SrCo(PO4)2 [P-1, triclinic], V_Sr migration, ion charge: 2, path: the easiest
functional: ML-r²SCAN on a learned potential's paths
migration energy barrier: 1.7 eV

chromium monosulfide [P-6m2, hexagonal], V_S migration, path: the easiest
functional: ML-r²SCAN on a learned potential's paths
migration energy barrier: 1.3 eV

NaCuS [P2_13, cubic], diffusion of interstitial sulfur, path: the easiest
functional: ML-r²SCAN+rVV10 on a learned potential's paths
migration energy barrier: 0.5 eV

Ho3BiS6 [Ia-3, cubic], V_Bi migration, ion charge: 3, path: the easiest
functional: ML-HSE06 on a learned potential's paths
migration energy barrier: 1.8 eV

NaZn2(BO3)F2 [C2, monoclinic], V_Na migration, ion charge: 1, path: the easiest
functional: ML-r²SCAN on a learned potential's paths
migration energy barrier: 0.7 eV

LiCoAl2 [Fm-3m, cubic], V_Al migration, path: the easiest
functional: ML-r²SCAN on a learned potential's paths
migration energy barrier: 1.0 eV

Ba2ZrSe4 [I4/mmm, tetragonal], V_Ba migration, ion charge: 2, path: the easiest
functional: ML-r²SCAN+rVV10 on a learned potential's paths
migration energy barrier: 0.9 eV

Sc5GeTe4 [I4/m], Te migration by the interstitial mechanism, path: the easiest
functional: ML-r²SCAN on a learned potential's paths
migration energy barrier: 0.4 eV

Ca16Si17N34 [F-43m], Ca migration by the vacancy mechanism, path: the easiest
functional: ML-r²SCAN on a learned potential's paths
migration energy barrier: 2.0 eV

MnAg2 [Pmma], Ag migration by the vacancy mechanism, path: the easiest
functional: ML-r²SCAN on a learned potential's paths
migration energy barrier: 0.5 eV

Ca3P6O6N8 [P-3, trigonal], V_Ca migration, ion charge: 2, path: the easiest
functional: ML-HSE06 on a learned potential's paths
migration energy barrier: 1.9 eV

Pb2BiIn3S8 [C2/m], Pb migration by the vacancy mechanism, charge: 1, path: the easiest
functional: ML-HSE06 on a learned potential's paths
migration energy barrier: 1.5 eV

CoAu3 [Pm-3m, cubic], diffusion of interstitial gold, path: the easiest
functional: ML-r²SCAN on a learned potential's paths
migration energy barrier: 0.2 eV

Ta4Nb2Fe3O18 [I4/mmm, tetragonal], diffusion of interstitial iron, ion charge: 2, path: the easiest
functional: ML-r²SCAN+U on a learned potential's paths
migration energy barrier: 1.7 eV

Ca4BeHg3Se8 [P-4m2], Ca migration by the interstitial mechanism, charge: 2, path: the easiest
functional: ML-HSE06 on a learned potential's paths
migration energy barrier: 0.5 eV

Mn2OS [I-42d], Mn migration by the interstitial mechanism, charge: 2, path: the easiest
functional: ML-HSE06 on a learned potential's paths
migration energy barrier: 0.8 eV